Estimates, from a fitted model

ML-estimated bandgap [eV]:
C0.99B0.01 (Fd-3m) | 5.2
SnIn2Te3 | 0.46
AgCl6Rb2Tm | 5.0
ZnMgSO | 3.9
NaSr3Sb0.02Ir0.98O6 | 0.54
HfBa2Te2Se2 | 0.9
Cs0.1K0.9InSn2S6 | 2.3
Si7H30W2C21O2 | 3.2